Approximate values from a learned model for possibly hypothetical materials (not first-principles results):

formula	space group	case	method	predicted surface gap [eV]
TlAgSeBr₆	I4mm, tetragonal	(100) facet	ML-r2SCAN+rVV10	1.12